Estimates for ideal, clean interfaces

We ran ML-predicted r2SCAN+rVV10 on hexagonal Mo2GaC(10-10)/cubic zinc sulfide (110) (remark: this method failed a lab check: work of separation) and found that its interfacial work of separation is 0.69 J/m². We ran ML-predicted r2SCAN+rVV10 on P4/mmm TiAlN2(110) [rock salt (100)] on Ibam SiSe2(010) (remark: this method failed a lab check: work of separation) and found that its interfacial work of separation is 0.53 J/m². We ran ML-predicted r2SCAN+rVV10 on P21/m TaSe3(001) on Fm-3m LaSb(100) and found that its interfacial work of separation is 0.72 J/m². We ran ML-predicted r2SCAN+rVV10 on monoclinic Nb6C5(11-1)/rock-salt terbium monotelluride (100) and found that its interfacial work of separation is 1.71 J/m². When P63/mmc NiSb(10-11) on Pm-3m Pd3Sn(100) is calculated with ML-predicted r2SCAN+rVV10, the interfacial work of separation is 3.22 J/m². We ran ML-predicted r2SCAN+rVV10 on cubic antiperovskite Ca3PN(100)/cubic scandium nitride (100) and found that its interfacial work of separation is 1.07 J/m². When I41/amd ThCl4(100) on P3121 Se(10-10) is calculated with ML-predicted r2SCAN+rVV10, the interfacial work of separation is 0.16 J/m². We ran ML-predicted r2SCAN+rVV10 on monoclinic lanthanum niobate (22-1)/wurtz-stannite Cu2CdSiSe4(010) and found that its interfacial work of separation is 0.68 J/m². When cubic boron phosphide (110)/tetragonal barium tritelluride (100) is calculated with ML-predicted r2SCAN+rVV10, the interfacial work of separation is 0.84 J/m². We ran ML-predicted r2SCAN+rVV10 on tetragonal tantalum dioxide (100)/orthorhombic titanium digermanide (111) and found that its interfacial work of separation is 1.23 J/m². We ran ML-predicted r2SCAN+rVV10 on CrB-type tantalum monoboride (010)/hexagonal Zr5Si3(10-10) and found that its interfacial work of separation is 4.69 J/m². When tetragonal dimolybdenum boride (101)/rhombohedral molybdenum disulfide (0001) is calculated with ML-predicted r2SCAN+rVV10 (remark: this method failed a lab check: work of separation), the interfacial work of separation is 1.55 J/m². We ran ML-predicted r2SCAN+rVV10 on C15 NdMg2(111)/cubic LaRh2(111) and found that its interfacial work of separation is 2.51 J/m². We ran ML-predicted r2SCAN+rVV10 on I41md NbAs(101) on Pm-3m TiRu(110) and found that its interfacial work of separation is 3.63 J/m². We ran ML-predicted r2SCAN+rVV10 on rhombohedral HgIn(10-14)/orthorhombic palladium monogermanide (011) and found that its interfacial work of separation is 1.62 J/m². When cubic lanthanum oxide (110)/tetragonal copper gallium sulfide (101) is calculated with ML-predicted r2SCAN+rVV10, the interfacial work of separation is 1.11 J/m². When orthorhombic ruthenium diboride (001)/cubic cobalt aluminide (100) is calculated with ML-predicted r2SCAN+rVV10, the interfacial work of separation is 5.46 J/m². When tetragonal BaHfN2(001)/cubic cadmium telluride (100) is calculated with ML-predicted r2SCAN+rVV10, the interfacial work of separation is 0.84 J/m². When WC-type zirconium monotelluride (10-10)/tantalum nitride (10-11) (P-62m) is calculated with ML-predicted r2SCAN+rVV10, the interfacial work of separation is 0.81 J/m². When cubic iron monosilicide (100)/cubic calcium telluride (100) is calculated with ML-predicted r2SCAN+rVV10, the interfacial work of separation is 1.51 J/m². When tetragonal TiGa3(001)/hexagonal hafnium(10-10) is calculated with ML-predicted r2SCAN+rVV10, the interfacial work of separation is 3.66 J/m². When hexagonal cobalt(10-11)/orthorhombic Y3Ge5(010) is calculated with ML-predicted r2SCAN+rVV10, the interfacial work of separation is 2.86 J/m². We ran ML-predicted r2SCAN+rVV10 on tetragonal La2Pd2O5(110)/rhombohedral praseodymium aluminate (0001) and found that its interfacial work of separation is 1.8 J/m². When CuZn(110) on Al-ended AlB2(0001) (aluminium diboride structure) is calculated with ML-predicted r2SCAN+rVV10 (remark: this method has passed no lab check, and failed one on pairs that react), the interfacial work of separation is 2.58 J/m². When CuPd(110) on lithium carbonate (001) is calculated with ML-predicted r2SCAN+rVV10 (remark: this method failed a lab check: a work of adhesion's change between two substrates), the interfacial work of separation is 0.51 J/m². When orthorhombic ruthenium diarsenide (001)/hexagonal aluminum nitride (0001)A is calculated with ML-predicted r2SCAN+rVV10, the interfacial work of separation is 2.44 J/m². When Pm-3m NbRh3(110) on P6/mmm NbAu2(10-10) is calculated with ML-predicted r2SCAN+rVV10, the interfacial work of separation is 5.03 J/m². We ran ML-predicted r2SCAN+rVV10 on P6/mmm CoSn(0001) on Pnnm PtGe2(101) and found that its interfacial work of separation is 2.9 J/m². When hcp osmium(10-10)/cubic calcium(100) is calculated with ML-predicted r2SCAN+rVV10, the interfacial work of separation is 2.79 J/m². When tetragonal Ti4O5(001)/hexagonal beryllium(10-11) is calculated with ML-predicted r2SCAN+rVV10, the interfacial work of separation is 2.4 J/m². When tetragonal Pt3Ge(101)/cubic strontium chloride (111) is calculated with ML-predicted r2SCAN+rVV10 (remark: this method failed a lab check: work of separation), the interfacial work of separation is 0.49 J/m². We ran ML-predicted r2SCAN+rVV10 on cubic TiRu(100)/γ′-Cu3Al(001) and found that its interfacial work of separation is 3.76 J/m².